# Estimates from a network trained on simulations for materials that may not exist (not first-principles results)

1. orthorhombic Ca<sub>2</sub>Ga<sub>2</sub>O<sub>5</sub>(010)/PbFCl-type LaSF(101) heterojunction, lattice match 2: ML-r2SCAN+rVV10 with HSE06 band edges conduction offset (film less substrate) 0.7 eV
2. orthorhombic AlTaO<sub>4</sub>(010)/rhombohedral Sb<sub>2</sub>Te<sub>2</sub>Se(0001) heterojunction: ML-r2SCAN+rVV10 with HSE06 band edges conduction offset (film less substrate) 2.2 eV
3. cubic BP(100)/tetragonal AlGaAs<sub>2</sub>(001) [zincblende (100)] heterojunction: ML-r2SCAN+rVV10 with HSE06 band edges conduction offset (film less substrate) 0.4 eV
4. cubic GaN(100)/tetragonal Bi<sub>2</sub>OS<sub>2</sub>(001) heterojunction: ML-r2SCAN+rVV10 with HSE06 band edges conduction offset (film less substrate) 1.2 eV
5. trigonal CaMg<sub>2</sub>N<sub>2</sub>(0001)/orthorhombic Ag<sub>3</sub>PS<sub>4</sub>(100) heterojunction: ML-r2SCAN+rVV10 with HSE06 band edges conduction offset (film less substrate) 1.9 eV
6. monoclinic Te<sub>2</sub>O<sub>5</sub>(10-1)/rhombohedral Th<sub>3</sub>N<sub>4</sub>(0001) heterojunction: ML-r2SCAN+rVV10 with HSE06 band edges conduction offset (film less substrate) -1.3 eV
7. tetragonal AlInP<sub>2</sub>(112) [zincblende (110)]/γ-Bi<sub>2</sub>MoO<sub>6</sub>(100) heterojunction: ML-r2SCAN+rVV10 with HSE06 band edges conduction offset (film less substrate) 1.2 eV
8. cubic ZnS(110)/Cu2ZnGeS4(110): ML-r2SCAN+rVV10 with HSE06 band edges conduction offset (film less substrate) 1.0 eV